Machine-learning estimates, not calculations

compound & functional & remark & result \\
\hline
tantalum(110)/MgB-terminated magnesium diboride (10−14) stack & ML-predicted r2SCAN+rVV10 & this method has passed no lab check, and failed one on pairs that react & work of separation (WoS) 3.4 J m⁻² \\
ruthenium(10-10) with a neodymium monotelluride (100) overlayer & ML-predicted r2SCAN+rVV10 & - & work of interfacial separation 2.9 J m⁻² \\
hafnium diselenide (0001) with a body-centered cubic tungsten(110) overlayer & ML-predicted r2SCAN+rVV10 & this method failed a lab check: work of separation & work of interfacial separation 1.1 J m⁻² \\
cadmium telluride (100) with an aluminum tantalate (010) overlayer & ML-predicted r2SCAN+rVV10 & - & work of interfacial separation 0.5 J m⁻² \\
I4/mmm La2BiO2(101) on Pnma SrCaGe(001) & ML-predicted r2SCAN+rVV10 & this method failed a lab check: work of separation & work of interfacial separation 1.3 J m⁻² \\
barium tritelluride (001) with a Co2AlSi2(01-11) overlayer & ML-predicted r2SCAN+rVV10 & this method failed a lab check: work of separation & work of interfacial separation 1.3 J m⁻² \\
molybdenum monocarbide (10-11) with a diplatinum silicide (101) overlayer & ML-predicted r2SCAN+rVV10 & - & work of interfacial separation 3.1 J m⁻² \\
P6222 NbSi2(0001) on P4/mmm TiAl(101) & ML-predicted r2SCAN+rVV10 & - & work of interfacial separation 4.2 J m⁻² \\
tungsten disulfide (0001) with a Zr5Si3(0001) overlayer & ML-predicted r2SCAN+rVV10 & this method failed a lab check: work of separation & work of interfacial separation 1.3 J m⁻² \\
strontium(001)/baddeleyite-structured hafnium oxide (001) stack & ML-predicted r2SCAN+rVV10 & this method failed a lab check: a work of adhesion's change between two substrates & work of separation (WoS) 1.4 J m⁻² \\
technetium(0001) with a ditungsten boride (001) overlayer & ML-predicted r2SCAN+rVV10 & - & work of interfacial separation 5.9 J m⁻² \\
calcium(111)/hafnium disilicide (111) stack & ML-predicted r2SCAN+rVV10 & this method has passed no lab check, and failed one on pairs that react & work of separation (WoS) 2.3 J m⁻² \\
platinum(111) with a Ta3S2(010) overlayer & ML-predicted r2SCAN+rVV10 & - & work of interfacial separation 1.4 J m⁻² \\
TiIr3(110) with a Zr5Si3(10-10) overlayer & ML-predicted r2SCAN+rVV10 & - & work of interfacial separation 5.8 J m⁻² \\
MgCu2(110) with a niobium digermanide (10-10) overlayer & ML-predicted r2SCAN+rVV10 & - & work of interfacial separation 3.1 J m⁻² \\
Fd-3m YPt2(110) on Fm-3m KH(110) & ML-predicted r2SCAN+rVV10 & this method failed a lab check: work of separation & work of interfacial separation 1.3 J m⁻² \\
boron phosphide (110) with a lithium zinc phosphide (110) overlayer & ML-predicted r2SCAN+rVV10 & - & work of interfacial separation 1 J m⁻² \\
VIr3(100) with a holmium monotelluride (100) overlayer & ML-predicted r2SCAN+rVV10 & - & work of interfacial separation 3 J m⁻² \\
P42/mnm MoO2(001) on P63/mcm Ti5Si3(10-10) & ML-predicted r2SCAN+rVV10 & - & work of interfacial separation 4 J m⁻² \\
zirconium ditelluride (0001) with an indium(001) overlayer & ML-predicted r2SCAN+rVV10 & - & work of interfacial separation 0.5 J m⁻² \\
barium magnesium niobate (10-12) with a calcium selenide (100) overlayer & ML-predicted r2SCAN+rVV10 & - & work of interfacial separation 0.9 J m⁻² \\
tantalum diboride (10-12) with a SmRh(100) overlayer & ML-predicted r2SCAN+rVV10 & - & work of interfacial separation 4.3 J m⁻² \\
4H silicon carbide (10-10) with a thorium silicate (110) overlayer & ML-predicted r2SCAN+rVV10 & - & work of interfacial separation 1.5 J m⁻² \\
zinc tungstate (111) with an AuSn4(110) overlayer & ML-predicted r2SCAN+rVV10 & this method failed a lab check: work of separation & work of interfacial separation 0.4 J m⁻² \\
LuMg(100) with a V3B2(100) overlayer & ML-predicted r2SCAN+rVV10 & - & work of interfacial separation 3.7 J m⁻² \\
scandium tantalate (010) with a scandium digermanide (010) overlayer & ML-predicted r2SCAN+rVV10 & this method failed a lab check: work of separation & work of interfacial separation 1.1 J m⁻² \\
P63/mmc Ti2AlN(0001) on R-3m CuInO2(01-12) & ML-predicted r2SCAN+rVV10 & this method failed a lab check: work of separation & work of interfacial separation 3.7 J m⁻² \\
F-43m AlAs(110) on P-4m2 InGaAs2(100) [zincblende (110)] & ML-predicted r2SCAN+rVV10 & - & work of interfacial separation 1.7 J m⁻² \\
yttrium phosphide (100) with a copper(100) overlayer & ML-predicted r2SCAN+rVV10 & - & work of interfacial separation 1.9 J m⁻² \\
LaPb3(111) with a niobium diselenide (0001) overlayer & ML-predicted r2SCAN+rVV10 & - & work of interfacial separation 1 J m⁻² \\
strontium fluoride (110) with a nickel ferrite (100) [spinel (110)] overlayer & ML-predicted r2SCAN+rVV10 & - & work of interfacial separation 1 J m⁻² \\
P63/mmc Hf(0001) on P63/mmc BaNiO3(10-10) & ML-predicted r2SCAN+rVV10 & this method failed a lab check: work of separation & work of interfacial separation 5 J m⁻² \\